Estimates, from a fitted model

For each compound: ML-estimated band gap [eV]; ML-estimated bulk modulus [GPa]; ML-estimated thermal conductivity [W m⁻¹ K⁻¹]; ML-estimated average volume per atom [Å³ per atom]; ML-estimated dielectric constant
LaCrN3 0.90 165 7.5 12.12 32.7
monoclinic Al3BiBa6S12 (space group P2_1/c, no. 14) 2.59 40.6 0.70 26.9 15.2
BiBaBrO2 3.48 40.0 1.14 22.8 14.1
Zr0.24Ta1.76N3.03O0.12 1.66 285 5.9 11.17 57
Ce2Ga0.165In0.165AsS5 1.90 54 1.02 23.6 16.8
Zn9BAs7 1.07 67 2.41 19.66 16.6
Cd0.92Cu0.08O 2.28 138 4.46 13.24 17.7
Ba1.3Sr0.7ZnSe3 2.60 43.0 0.79 28.5 13.2